amorphous Hf86Lu9Ni5 oxide
functional: ML-r²SCAN+rVV10
remark: a learned potential made the glass
ρ: 9.4 g/cm³

amorphous Hf51Mo49 oxide
functional: ML-r²SCAN+rVV10
remark: a learned potential made the glass
ρ: 6.7 g/cm³

amorphous (Al2O3)0.596(Y2O3)0.327(SrO)0.077
functional: ML-r²SCAN+rVV10
remark: a learned potential made the glass
ρ: 4.0 g/cm³

amorphous (HfO2)0.632(Al2O3)0.149(SiO2)0.218
functional: ML-r²SCAN+rVV10
remark: a learned potential made the glass
ρ: 6.7 g/cm³

amorphous In73W17Zn10 oxide
functional: ML-r²SCAN+rVV10
remark: a learned potential made the glass
ρ: 6.9 g/cm³

amorphous Sb30Ge9S61
functional: ML-r²SCAN+rVV10
remark: a learned potential made the glass
ρ: 3.7 g/cm³

amorphous (SiO2)0.742(La2O3)0.208(P2O5)0.05
functional: ML-r²SCAN+rVV10
remark: a learned potential made the glass
ρ: 3.9 g/cm³

amorphous (In2O3)0.333(SnO2)0.348(Al2O3)0.116(HfO2)0.203
functional: ML-r²SCAN+rVV10
remark: a learned potential made the glass
ρ: 6.7 g/cm³

amorphous Ta58Nb32La10 oxide
functional: ML-r²SCAN+rVV10
remark: a learned potential made the glass
ρ: 6.4 g/cm³

amorphous (TiO2)0.54(Nb2O5)0.248(Ta2O5)0.212
functional: ML-r²SCAN+rVV10
remark: a learned potential made the glass
ρ: 5.2 g/cm³

amorphous Y0.53La0.37Zr0.1O1.206N0.23
functional: ML-r²SCAN+rVV10
remark: a learned potential made the glass
ρ: 5.5 g/cm³

amorphous Sb51Nb26Se23
functional: ML-r²SCAN+rVV10
remark: a learned potential made the glass
ρ: 6.2 g/cm³